formula & symmetry & method & energy distance to the next-lowest conduction band with the same spin orientation [eV] \\
\hline
Br2Cu2O5Sn2 & P-4, tetragonal & ML-r2SCAN meta-GGA & 0.0 \\